Crystal  Functional  Remark  Result
interface of AlSb₀.₈₇₅As₀.₁₂₅ with InSb₀.₅P₀.₅ grown on InAs(001)  ML-HSE06+SOC  this method failed a lab check  conduction band discontinuity ΔE_c (positive if higher in InP₀.₅Sb₀.₅) -0.8 eV
Al0.9375Ga0.0625As0.6875P0.3125/AlAs0.125P0.875 on GaAs(001)  ML-HSE06+SOC  this method failed a lab check  conduction band discontinuity ΔE_c (positive if higher in AlAs₀.₁₂₅P₀.₈₇₅) -0.3 eV
In0.75Ga0.25As0.4375P0.5625/In0.75Ga0.25As on InP(001)  ML-HSE06+SOC  this method failed a lab check  conduction band discontinuity ΔE_c (positive if higher in In₀.₇₅Ga₀.₂₅As) -0.3 eV
interface of GaN with In₀.₁₈₇₅Al₀.₄₃₇₅Ga₀.₃₇₅N grown on Al₀.₅Ga₀.₅N(101̄0)  ML-HSE06+SOC  this method failed a lab check  conduction band discontinuity ΔE_c (positive if higher in In₀.₁₈₇₅Al₀.₄₃₇₅Ga₀.₃₇₅N) -0.1 eV
interface of Ge₀.₂₁₈₇₅Si₀.₇₈₁₂₅ with ZnSe₀.₆₂₅S₀.₃₇₅ grown on Si₀.₇₅Ge₀.₂₅(001)  ML-HSE06+SOC  this method failed a lab check  conduction band discontinuity ΔE_c (positive if higher in ZnS₀.₃₇₅Se₀.₆₂₅) 0.3 eV
interface of CdSe₀.₅S₀.₅ with InAs grown on GaSb(110)  ML-HSE06+SOC  this method failed a lab check  conduction band discontinuity ΔE_c (positive if higher in InAs) -0.3 eV
Si0.25Ge0.75/Si0.59375Ge0.40625 on Ge(110)  ML-HSE06+SOC  this method failed a lab check  conduction band discontinuity ΔE_c (positive if higher in Si₀.₅₉₃₇₅Ge₀.₄₀₆₂₅) -0.2 eV
interface of Cd₀.₆₈₇₅Zn₀.₃₁₂₅Se with Al₀.₆₂₅In₀.₃₇₅As grown on GaP₀.₃₁₂₅Sb₀.₆₈₇₅(001)  ML-HSE06+SOC  this method failed a lab check  conduction band discontinuity ΔE_c (positive if higher in In₀.₃₇₅Al₀.₆₂₅As) 0.6 eV
ZnS0.0625Se0.8125Te0.125/Ge on GaAs(001)  ML-HSE06+SOC  this method failed a lab check  conduction band discontinuity ΔE_c (positive if higher in Ge) -0.1 eV
interface of In₀.₂₅Al₀.₅₆₂₅Ga₀.₁₈₇₅N with Ga₀.₈₁₂₅Al₀.₁₈₇₅N grown on GaN(0001)  ML-HSE06+SOC  this method failed a lab check  conduction band discontinuity ΔE_c (positive if higher in Al₀.₁₈₇₅Ga₀.₈₁₂₅N) 0.3 eV
In0.125Ga0.875P/AlAs0.8125P0.0625Sb0.125 on AlP(001)  ML-HSE06+SOC  this method failed a lab check  conduction band discontinuity ΔE_c (positive if higher in AlAs₀.₈₁₂₅P₀.₀₆₂₅Sb₀.₁₂₅) -0.6 eV
interface of GaAs with Al₀.₂₅Ga₀.₇₅As₀.₅Sb₀.₅ grown on InP(001)  ML-HSE06+SOC  this method failed a lab check  conduction band discontinuity ΔE_c (positive if higher in Al₀.₂₅Ga₀.₇₅As₀.₅Sb₀.₅) 0.5 eV
interface of GaSb with GaP grown on InP(110)  ML-HSE06+SOC  this method failed a lab check  conduction band discontinuity ΔE_c (positive if higher in GaP) -0.4 eV
GaAs/In0.875Ga0.125P0.4375Sb0.5625 on Sn(110)  ML-HSE06+SOC  this method failed a lab check  conduction band discontinuity ΔE_c (positive if higher in In₀.₈₇₅Ga₀.₁₂₅P₀.₄₃₇₅Sb₀.₅₆₂₅) 0.5 eV
interface of Ge₀.₈₁₂₅Si₀.₁₈₇₅ with Ge₀.₅₉₃₇₅Si₀.₄₀₆₂₅ grown on Si₀.₇₅Ge₀.₂₅(001)  ML-HSE06+SOC  this method failed a lab check  conduction band discontinuity ΔE_c (positive if higher in Si₀.₄₀₆₂₅Ge₀.₅₉₃₇₅) -0.1 eV
MgS0.875Se0.125/ZnS0.4375Se0.5625 on GaSb(001)  ML-HSE06+SOC  this method failed a lab check  conduction band discontinuity ΔE_c (positive if higher in ZnS₀.₄₃₇₅Se₀.₅₆₂₅) -0.8 eV